## BaV2F12 (C2), (001) surface, from the bulk band edges
ML-r2SCAN+rVV10 results
IP: 10.59 eV

## LaGa0.25Y0.75O3/PbSnO3 heterostructure, strained to LaAl0.25Sc0.75O3 (001)
an ML model of a dielectric-dependent hybrid+SOC results
remark: this method failed a lab check
valence band offset ΔE_v (positive if lower in PbSnO3): -0.54 eV